Q: What does ML-PBEsol+SOC give for GaPtHf [P-62c]?
A: The ρ(300 K) is 181 μΩ cm.

Q: What does ML-PBEsol+SOC give for MnPdPtAl [I-4m2]?
A: The ρ(300 K) is 12.8 μΩ cm.

Q: What does ML-r2SCAN meta-GGA give for PtLaSi3 [I4mm]?
A: The ρ(300 K) is 21.8 μΩ cm.

Task: estimate the ML-PBEsol+SOC result for GaVMn [P-62c].
Answer: ρ(300 K) 164 μΩ cm

Q: What does ML-r2SCAN meta-GGA give for Zn4AlTi4Sc3C9 [P4mm]?
A: The ρ(300 K) is 28.4 μΩ cm.

Task: estimate the ML-PBEsol+SOC result for ZrCo2SiW [Pc].
Answer: ρ(300 K) 100 μΩ cm

Q: What does ML-PBEsol+SOC give for Pr4C2Br5 [C2/m]?
A: The ρ(300 K) is 155 μΩ cm.

Task: estimate the ML-r2SCAN meta-GGA result for Ir4Pt4Dy [P63/mmc].
Answer: ρ(300 K) 39.9 μΩ cm

Task: estimate the ML-r2SCAN meta-GGA result for Ta3CoPd2V [Fd-3m].
Answer: ρ(300 K) 137 μΩ cm

Q: What does ML-r2SCAN meta-GGA give for Ta4CN3 [Fmm2]?
A: The ρ(300 K) is 19.5 μΩ cm.

Task: estimate the ML-r2SCAN meta-GGA result for GaTa2Sb3 [P-4m2].
Answer: ρ(300 K) 61 μΩ cm

Q: What does ML-DFT (PBEsol) give for Nb3SrO8 [P3m1]?
A: The ρ(300 K) is 131 μΩ cm.